- CsRbSiTe2S in No. 12: ML-r2SCAN + SOC spin-splitting parameter α of the conduction band 0.0000 eV Å
- Eu2GeO3Cl2 in No. 47: ML-r2SCAN logarithmic derivative of the magnetic moment with respect to volume 0.02